A machine-learned model estimated all of the following values to approximate the stated functional; they are not calculations or measurements. Some random noise has been added.

With exchange and correlation described by estimated r2SCAN, the relaxed separation energy per unit area for a film of Ru (0001) on HfO$_{2}$ ($\bar{1}$11) (baddeleyite structure) with B at an areal density of 6.9 nm^-2 at the interface (remark: not checked against measurements) is about 1.5 J m-2.
The estimated r2SCAN value of the relaxed separation work (lower of the values for leaving the impurity on the film or on the substrate) for the Sn (100)/Li$_{3}$PO$_{4}$ (110) (lithiophosphate type) junction incorporating Cl at an areal density of 12.2 nm^-2 (remark: not checked against measurements) is 0.01 J m-2.
For Ag (111) on Nb$_{2}$O$_{5}$ (111) (B-type pentoxide type) with 3.0 atoms of P per square nanometre where the two meet (remark: this method failed a lab check: a work of adhesion's change between two substrates), the relaxed adhesion energy (work per area to split the interface, minimized over which surface keeps the impurity) expected from estimated r²SCAN+rVV10 is 0.79 J m-2.
With exchange and correlation described by estimated r2SCAN, the relaxed work of separation for Zn (0001) on Ga$_{2}$O$_{3}$ (100) (β-gallia structure) with an amount of C equivalent to 0.44 ML where the two meet (remark: not checked against measurements) is about 0.55 J m-2.
The relaxed film-substrate work of separation that estimated r²SCAN+rVV10 assigns to the Sc (0001)/VB (101) (CrB type) boundary decorated with F at 1/4 monolayer coverage (remark: this method has passed no lab check, and failed one on pairs that react) is 3.26 J m-2.
Modelling the Pd (001)/In$_{2}$O$_{3}$ (110) (bixbyite structure) interface after the addition of F at a coverage of 1/4 ML (remark: this method failed a lab check: a work of adhesion's change between two substrates) with estimated r²SCAN+rVV10, one finds that the relaxed work of separation (impurity left on the energetically preferred surface) is 1.4 J m-2.
